Within ML-DFT (r2SCAN), Nb₂FePdSn₂ (No. 122) is found to have a maximum polar-mode LO frequency ωLO of 309 cm^-1.
Within ML-r2SCAN+U shifted to the HSE06 gap, SrCaMg₄Te₂O₁₂ (No. 146) is found to have a theoretical maximum power conversion efficiency of a 0.5 μm thick solar cell from direct absorption of 0.0 %.
NbPtAuZn (P4mm) was studied in ML-DFT (r2SCAN), where its mean imaginary dielectric constant ε₂ due to interband transitions at wavelengths of 800 to 2500 nm equals 42.7.
Within ML-r2SCAN+rVV10, BaMgSb₂ (No. 129) is found to have a ratio of absorption cross-section to particle volume for a small sphere suspended in water at wavelengths of 400 to 700 nm of 8.93 μm²/μm³.
NiFe(AsO4)F2 (P21/c) was studied in ML-r2SCAN+U, where its F_vib including zero-point energy at 1000 K equals -207 meV per atom.
an YSi₂(101̄1) [P6/mmm]/Ir₃Si(101) [I4/mcm] junction was studied in ML-r2SCAN+rVV10, where its smallest cross-interface atomic separation equals 2.29 Å.
Within ML-r2SCAN with HSE06 band edges, a gallium vacancy defect (Vac_Ga) in gallium nitride (No. 160) (in the growth that favours it most) (remark: further charges may be stable) is found to have a defect formation energy ΔHD,q (q = 0, EF = EV) of 7.57 eV.
Within ML-r2SCAN shifted to the HSE06 gap, Na₂NNbO₆ (No. 123) is found to have a predicted absorption onset energy minus bandgap of 1.194 eV.
SrSc₂W₄Sb (No. 12) was studied in ML-DFT (r2SCAN), where its ratio of absorption cross-section to particle volume for a small sphere suspended in water at wavelengths of 700 to 1350 nm equals 4.55 μm²/μm³.
Within ML-hybrid DFT (HSE06), Ti₅Sb₈As₂O₂₅ (No. 165) is found to have a sub-gap reflectivity R of 0.141.
CaRh₄Sn₆ (No. 121) was studied in ML-DFT (r2SCAN), where its ratio of absorption cross-section to particle volume for a small sphere suspended in water at wavelengths of 700 to 1350 nm equals 4.24 μm²/μm³.
Rh₆Cu₅Sb (No. 71) was studied in ML-DFT (r2SCAN), where its interband imaginary permittivity ε″ at 1.25 eV equals 29.2.